Surrogate-model predictions

Within ML-r2SCAN+rVV10, the Ga (010)/Sr<sub>2</sub>TiO<sub>4</sub> (001) (K2NiF4 structure) interface (remark: this method failed a lab check: a work of adhesion's change between two substrates) is found to have a W<sub>sep</sub> of 0.82 J/m².
YAg (110) grown on TiTe<sub>2</sub> (0001) was studied in ML-r2SCAN+rVV10, where its W<sub>sep</sub> equals 1.57 J/m².
Within ML-r2SCAN+rVV10, the W (110)/NaTaO<sub>3</sub> (001) (orthorhombic perovskite structure) interface (remark: this method failed a lab check: a work of adhesion's change between two substrates) is found to have a W<sub>sep</sub> of 1.84 J/m².
Within ML-r2SCAN+rVV10, R-3m KErS2(10-14) on I4/mmm Ba2ZnN2(001) is found to have a W<sub>sep</sub> of 0.99 J/m².
Within ML-r2SCAN+rVV10, PtIn<sub>2</sub> (110) grown on AlInP<sub>2</sub> (112) [zincblende (110)] (remark: this method failed a lab check: work of separation) is found to have a W<sub>sep</sub> of 1.2 J/m².
TiW (110) [bcc (110)] grown on Rh<sub>2</sub>P (110) was studied in ML-r2SCAN+rVV10, where its W<sub>sep</sub> equals 4.58 J/m².
ZrSi<sub>2</sub> (001) grown on PrCd (100) was studied in ML-r2SCAN+rVV10, where its W<sub>sep</sub> equals 2.44 J/m².
KBrO<sub>3</sub> (11-20) grown on Cs<sub>2</sub>SnCl<sub>6</sub> (111) was studied in ML-r2SCAN+rVV10, where its W<sub>sep</sub> equals 0.25 J/m².
P63/mmc Os(0001) on R-3 MgPdF6(11-20) was studied in ML-r2SCAN+rVV10 (remark: this method failed a lab check: work of separation), where its W<sub>sep</sub> equals 2.79 J/m².
K<sub>2</sub>PdCl<sub>4</sub> (201) grown on tetragonal ZrO<sub>2</sub> (100) was studied in ML-r2SCAN+rVV10, where its W<sub>sep</sub> equals 0.55 J/m².
Within ML-r2SCAN+rVV10, the Na (110)/Ta<sub>2</sub>C (0001) (anti-CdI2 structure) interface (remark: this method has passed no lab check, and failed one on pairs that react) is found to have a W<sub>sep</sub> of 1.43 J/m².
PtS<sub>2</sub> (0001) grown on BeSe (111)A was studied in ML-r2SCAN+rVV10, where its W<sub>sep</sub> equals 0.63 J/m².
CuAu<sub>3</sub> (100) grown on SiC (100) (F-43m) was studied in ML-r2SCAN+rVV10 (remark: this method failed a lab check: work of separation), where its W<sub>sep</sub> equals 3.97 J/m².
Pnma PdSi(011) on Pm-3m ThRh3(100) was studied in ML-r2SCAN+rVV10, where its W<sub>sep</sub> equals 4.73 J/m².
YCu<sub>5</sub> (10-10) grown on InOF (100) was studied in ML-r2SCAN+rVV10 (remark: this method failed a lab check: work of separation), where its W<sub>sep</sub> equals 3.57 J/m².
Ti<sub>2</sub>AlN (0001) grown on Pt<sub>2</sub>B (10-10) was studied in ML-r2SCAN+rVV10, where its W<sub>sep</sub> equals 5.62 J/m².
PdAs<sub>2</sub> (100) grown on δ-NbN (100) was studied in ML-r2SCAN+rVV10, where its W<sub>sep</sub> equals 1.71 J/m².
Within ML-r2SCAN+rVV10, PtTe (0001) grown on Al (100) is found to have a W<sub>sep</sub> of 0.85 J/m².
the V (110)/Nb-terminated Nb<sub>2</sub>AlC (0001) (211 MAX structure) interface was studied in ML-r2SCAN+rVV10 (remark: this method has passed no lab check, and failed one on pairs that react), where its W<sub>sep</sub> equals 5.3 J/m².
Within ML-r2SCAN+rVV10, Ta<sub>2</sub>C (0001) grown on BaSiO<sub>3</sub> (001) (remark: this method failed a lab check: work of separation) is found to have a W<sub>sep</sub> of 0.97 J/m².
Within ML-r2SCAN+rVV10, Mg(0001) on OsB2(110) (ruthenium diboride structure) (remark: this method has passed no lab check, and failed one on pairs that react) is found to have a W<sub>sep</sub> of 2.48 J/m².
Within ML-r2SCAN+rVV10, Fd-3m LiGa(110) on Fm-3m TiN(100) is found to have a W<sub>sep</sub> of 1.11 J/m².
Within ML-r2SCAN+rVV10, Tl (0001) grown on hexagonal C (0001) is found to have a W<sub>sep</sub> of 0.42 J/m².
Cu (111) grown on TiAl (110) was studied in ML-r2SCAN+rVV10, where its W<sub>sep</sub> equals 3.27 J/m².
GdSb (100) grown on Nb<sub>2</sub>C (100) was studied in ML-r2SCAN+rVV10, where its W<sub>sep</sub> equals 2.9 J/m².
Within ML-r2SCAN+rVV10, TaO<sub>2</sub> (101) grown on ZrIr<sub>3</sub> (111) is found to have a W<sub>sep</sub> of 4.04 J/m².
SrS (100) grown on TlCl (110) was studied in ML-r2SCAN+rVV10, where its W<sub>sep</sub> equals 0.6 J/m².
Within ML-r2SCAN+rVV10, BaMoO<sub>3</sub> (111) grown on RuP<sub>2</sub> (010) (remark: this method failed a lab check: work of separation) is found to have a W<sub>sep</sub> of 2.85 J/m².
Rh<sub>2</sub>O<sub>3</sub> (100) grown on ZnGa<sub>2</sub>S<sub>4</sub> (100) was studied in ML-r2SCAN+rVV10, where its W<sub>sep</sub> equals 1.13 J/m².
I4/mcm Hf2Si(001) on P21/c ZrO2(11-1) was studied in ML-r2SCAN+rVV10 (remark: this method failed a lab check: work of separation), where its W<sub>sep</sub> equals 2.63 J/m².
Within ML-r2SCAN+rVV10, Na (100) grown on TiH<sub>2</sub> (112) is found to have a W<sub>sep</sub> of 0.71 J/m².
Ni<sub>3</sub>Se<sub>2</sub> (10-11) grown on Ir (100) was studied in ML-r2SCAN+rVV10, where its W<sub>sep</sub> equals 2.98 J/m².